| formula | space group | case | theory | remark | result |
|---|---|---|---|---|---|
| NbRuGe4 (2L) | - | - | ML-r2SCAN+rVV10 | this method failed a lab check | work of separation 0.424 J/m² |
| Ti4Ge2CN | P-3m1 | - | ML-r2SCAN | - | plasma frequency 4.55 eV |
| Th2NiO4 | P-3m1 | - | ML-r2SCAN | - | predicted band gap 0.00 eV |
| In0.4375Ga0.5625As/Al0.125Ga0.875As0.375Sb0.625 on AlAs(001) | - | - | ML-HSE06 + SOC | this method failed a lab check | electron barrier from the first layer into the second 0.60 eV |
| MgCu2-type W2Zr | - | (1 0 0) face | ML-PBEsol | - | surface energy 3.36 J/m² |
| nickel in ruthenium at 650 K | - | - | ML-r2SCAN | - | free energy of segregation to grain boundaries -0.38 eV |
| MoLiSiO4 | Pnma | - | ML-r2SCAN+U | - | bulk modulus 121 GPa |
| LiSbP2O8 | C2/m | - | ML-r2SCAN | - | energy of formation -2.13 eV per atom |